Task: estimate the ML-r2SCAN meta-GGA result for amorphous Si63La37 oxynitride with 29% N (remark: a learned potential made the glass).
Answer: energy of formation -2.66 eV/atom

Q: What does ML-r2SCAN meta-GGA give for the CdZnTe₂(110)/NbB interface?
A: The energy per unit interface area is 1.72 J/m^2.

Q: What does ML-HSE06 hybrid DFT give for BaSrTiSe4 in P21/m?
A: The predicted VBM–CBM gap is 2.59 eV.

Task: estimate the ML-r²SCAN+rVV10 result for orthorhombic Na₂PtO₂(011)/D88 Ti₅Si₃(0001) (remark: this method failed a lab check).
Answer: work of separation 2.53 J/m^2

Task: estimate the ML-HSE06 + SOC result for the AlₓGa₁₋ₓSb (x = 0.0625)–AlAs₁₋ₓSbₓ (x = 0.6875) heterointerface, strained to GaSb (001) (remark: this method failed a lab check).
Answer: CBM of AlAs₀.₃₁₂₅Sb₀.₆₈₇₅ relative to Al₀.₀₆₂₅Ga₀.₉₃₇₅Sb 0.20 eV

Q: What does ML-r2SCAN meta-GGA give for the (100) surface of Cs2K4As9Se12 in P-1?
A: The γ_surf is 0.14 J/m^2.

Task: estimate the ML-r2SCAN meta-GGA result for CdCu4Hg3Ge4 in P2/m.
Answer: shear modulus 16.3 GPa

Q: What does ML-r²SCANh give for MgCrVS4 in R3?
A: The total (electronic + ionic) dielectric constant is 11.9.

Task: estimate the ML-r²SCAN with HSE06 band edges result for Al on Be's site in BeZnGe2As4 in I-4 (remark: further charges may be stable).
Answer: charge-state transition level (+/0) referenced to the VBM 1.29 eV

Q: What does ML-r²SCAN+rVV10 with HSE06 band edges give for cubic NaCl(100) on top of tetragonal CdSnAs₂(110)?
A: The VBM of NaCl relative to CdSnAs₂ is -3.07 eV.

Task: estimate the ML-r2SCAN meta-GGA result for amorphous Si49Mg29Al14Y8 oxynitride with 13% N (remark: a learned potential made the glass).
Answer: static dielectric constant ε0 8.1

Task: estimate the ML-r²SCAN+rVV10 with HSE06 band edges result for P212121 BaGeO3(001) on P3221 SiO2(10-11), fit 2.
Answer: VBM of BaGeO₃ relative to SiO₂ 1.12 eV

Q: What does ML-r²SCAN+D3 give for non-crystalline Si₁₈As₁₇Se₁₃S₅₂ (remark: a learned potential made the glass)?
A: The energy of formation is -0.34 eV/atom.

Q: What does ML-r²SCAN+rVV10 give for RbAl₃SnBiP₉ in Amm2 (temperature: 300)?
A: The r2SCAN-BTE orientationally averaged lattice thermal conductivity at room temperature in the isotopically pure limit is 3.6 W/m-K.

Task: estimate the ML-HSE06 hybrid DFT result for Sr₂BiWO₆ in R3̄m.
Answer: predicted VBM–CBM gap 0.56 eV

Q: What does an ML model of a learned potential give for amorphous Sb14Ge17Se58S11?
A: The ρ is 4.22 g cm⁻³.